Estimated by a model fitted to DFT

## rhombohedral perovskite AlLaO3, silver–magnesium defect pair (Ag_{Al}–Mg_{La})
ML-predicted DFT-HSE06 results
remark: shallow levels aren't counted
transition level above valence band (-2/-3): 1.82 eV